Within ML-r2SCAN, NaNdTiO4 (space group P4/nmm) is found to have an effective mass (holes) of 3.8 mₑ.
Within ML-r²SCAN+rVV10, C12H13BN8 (space group P21) is found to have an electron effective mass m* of 7.7 mₑ.
Within ML-r²SCAN+rVV10, P63mc AlN(11-20) on R-3m RbLaS2(0001) (remark: this method failed a lab check) is found to have a work per unit area to separate the interface into two free surfaces of 0.19 J m-2.
Au2 Ca1 Te2 (space group Pnma, No. 62) was studied in ML-r²SCAN+rVV10, where its effective mass (holes) equals 0.44 mₑ.
Within ML-HSE06, F6 Hf1 K1 Li1 (space group P-31c, No. 163) is found to have an estimated Eg of 9.68 eV.
Within ML-r2SCAN, O8 Si1 Sr6 (space group Fm-3m, No. 225) is found to have a modulus of rigidity of 55 GPa.
Within ML-r²SCAN+rVV10 with HSE06 band edges, monolayer MoTe2 on Re(10-10) (remark: this method failed a lab check) is found to have a ΦBn of 0.69 eV.
F8 Fr3 Nb1 (space group I-42m, No. 121) was studied in ML-r2SCAN, where its effective mass (holes) equals 10.2 mₑ.